1. Cd2BeV2O8 (Cmce), at 300 K: ML-r²SCAN+U lattice thermal conductivity κ$_{l}$ in the absence of isotopic disorder 2.96 W/m·K
2. AlScCa$_{2}$O$_{5}$ (Cmc2$_{1}$), T/K = 300: ML-DFT-r2SCAN lattice thermal conductivity κ$_{l}$ in the absence of isotopic disorder 5.3 W/m·K
3. MnMgTe$_{2}$ (I$\bar{4}$2d), T/K = 300: ML-r²SCAN+rVV10 lattice thermal conductivity κ$_{l}$ in the absence of isotopic disorder 10.8 W/m·K
4. TiPtO$_{4}$ (I4$_{1}$md), temperature: 300: ML-DFT-r2SCAN isotropic average of the lattice thermal conductivity tensor at 300 K without isotopic disorder (phonon Boltzmann equation, r2SCAN meta-GGA) 14.2 W/m·K
5. Cd3Mg17O20 (Pmm2), temperature: 300: ML-DFT-r2SCAN isotropic average of the lattice thermal conductivity tensor at 300 K without isotopic disorder (phonon Boltzmann equation, r2SCAN meta-GGA) 11.5 W/m·K
6. antimony phosphate (SbPO$_{4}$) (Cmcm), temperature: 300: ML-DFT-r2SCAN isotropic average of the lattice thermal conductivity tensor at 300 K without isotopic disorder (phonon Boltzmann equation, r2SCAN meta-GGA) 2.97 W/m·K
7. LaCu$_{9}$P$_{2}$S$_{12}$ (I$\bar{4}$2m), T/K = 300: ML-DFT-r2SCAN lattice thermal conductivity κ$_{l}$ in the absence of isotopic disorder 1.61 W/m·K
8. Al$_{7}$Tl$_{6}$NaS$_{14}$ (R$\bar{3}$), temperature: 300: ML-DFT-r2SCAN isotropic average of the lattice thermal conductivity tensor at 300 K without isotopic disorder (phonon Boltzmann equation, r2SCAN meta-GGA) 0.39 W/m·K
9. magnesium selenide (MgSe) (P6$_{3}$mc), temperature: 300: ML-r²SCAN+rVV10 isotropic average of the lattice thermal conductivity tensor at 300 K without isotopic disorder (phonon Boltzmann equation, r2SCAN meta-GGA) 25.7 W/m·K
10. PbZr$_{3}$O$_{8}$ (P1), temperature: 300: ML-DFT-r2SCAN isotropic average of the lattice thermal conductivity tensor at 300 K without isotopic disorder (phonon Boltzmann equation, r2SCAN meta-GGA) 4.8 W/m·K
11. MoTlSbO$_{6}$ (Ima2): ML-DFT-r2SCAN isotropic average of the lattice thermal conductivity tensor at 300 K without isotopic disorder (phonon Boltzmann equation, r2SCAN meta-GGA) 1.63 W/m·K
12. C$_{8}$H$_{16}$CoO$_{12}$ (P2/m), T/K = 300: ML-r²SCAN+U lattice thermal conductivity κ$_{l}$ in the absence of isotopic disorder 1.75 W/m·K
13. SiTe$_{6}$Cl$_{3}$ (R$\bar{3}$c), T/K = 300: ML-r²SCAN+rVV10 lattice thermal conductivity κ$_{l}$ in the absence of isotopic disorder 0.64 W/m·K
14. Tc$_{3}$K$_{2}$S$_{6}$ (C2/c): ML-DFT-r2SCAN isotropic average of the lattice thermal conductivity tensor at 300 K without isotopic disorder (phonon Boltzmann equation, r2SCAN meta-GGA) 2.57 W/m·K
15. TiSi26C27 (F-43m): ML-r²SCAN+rVV10 isotropic average of the lattice thermal conductivity tensor at 300 K without isotopic disorder (phonon Boltzmann equation, r2SCAN meta-GGA) 277 W/m·K
16. Cs$_{3}$N$_{12}$H$_{12}$Cl (R$\bar{3}$m), T/K = 300: ML-DFT-r2SCAN lattice thermal conductivity κ$_{l}$ in the absence of isotopic disorder 0.90 W/m·K
17. Ba$_{2}$O$_{2}$F$_{2}$ (C2/m): ML-DFT-r2SCAN isotropic average of the lattice thermal conductivity tensor at 300 K without isotopic disorder (phonon Boltzmann equation, r2SCAN meta-GGA) 3.5 W/m·K
18. MnAg$_{4}$Ge$_{2}$S$_{7}$ (Cc), T/K = 300: ML-r²SCAN+rVV10 lattice thermal conductivity κ$_{l}$ in the absence of isotopic disorder 0.42 W/m·K
19. Hg3SeS2 (C2), at 300 K: ML-DFT-r2SCAN lattice thermal conductivity κ$_{l}$ in the absence of isotopic disorder 0.99 W/m·K
20. Sr2AlTaO6 (Fm-3m), at 300 K: ML-DFT-r2SCAN lattice thermal conductivity κ$_{l}$ in the absence of isotopic disorder 9.3 W/m·K
21. sodium chromium disulfide (NaCrS$_{2}$) (R$\bar{3}$m), T/K = 300: ML-DFT-r2SCAN lattice thermal conductivity κ$_{l}$ in the absence of isotopic disorder 9.5 W/m·K
22. ordered Mg$_{0.5}$Cd$_{0.5}$Se (P3m1): ML-DFT-r2SCAN isotropic average of the lattice thermal conductivity tensor at 300 K without isotopic disorder (phonon Boltzmann equation, r2SCAN meta-GGA) 8.1 W/m·K
23. Mg6TaO8 (Cmme), at 300 K: ML-DFT-r2SCAN lattice thermal conductivity κ$_{l}$ in the absence of isotopic disorder 7.9 W/m·K
24. CsRb5CaSi8O20 (Pm): ML-DFT-r2SCAN isotropic average of the lattice thermal conductivity tensor at 300 K without isotopic disorder (phonon Boltzmann equation, r2SCAN meta-GGA) 0.79 W/m·K
25. LaKO$_{2}$ (R$\bar{3}$m), T/K = 300: ML-DFT-r2SCAN lattice thermal conductivity κ$_{l}$ in the absence of isotopic disorder 4.7 W/m·K
26. GdCsSe$_{2}$ (P6$_{3}$/mmc), T/K = 300: ML-r²SCAN+rVV10 lattice thermal conductivity κ$_{l}$ in the absence of isotopic disorder 2.94 W/m·K
27. CuMg$_{2}$Ca$_{3}$O$_{6}$ (P4/ncc), T/K = 300: ML-r²SCAN+rVV10 lattice thermal conductivity κ$_{l}$ in the absence of isotopic disorder 6.2 W/m·K
28. ordered Mg$_{0.5}$Cd$_{3.5}$GaSe$_{10}$ (Pna2$_{1}$): ML-r²SCAN+rVV10 isotropic average of the lattice thermal conductivity tensor at 300 K without isotopic disorder (phonon Boltzmann equation, r2SCAN meta-GGA) 0.76 W/m·K
29. ordered LiGaTe$_{1.5}$Se$_{0.5}$ (C2): ML-r²SCAN+rVV10 isotropic average of the lattice thermal conductivity tensor at 300 K without isotopic disorder (phonon Boltzmann equation, r2SCAN meta-GGA) 5.4 W/m·K
30. C11H10BrNO2 (P1): ML-DFT-r2SCAN isotropic average of the lattice thermal conductivity tensor at 300 K without isotopic disorder (phonon Boltzmann equation, r2SCAN meta-GGA) 1.40 W/m·K
31. SnRb$_{2}$Se$_{2}$S (P$\bar{1}$), T/K = 300: ML-r²SCAN+rVV10 lattice thermal conductivity κ$_{l}$ in the absence of isotopic disorder 0.47 W/m·K
32. Ra2Ta2O7 (Cmcm): ML-DFT-r2SCAN isotropic average of the lattice thermal conductivity tensor at 300 K without isotopic disorder (phonon Boltzmann equation, r2SCAN meta-GGA) 3.01 W/m·K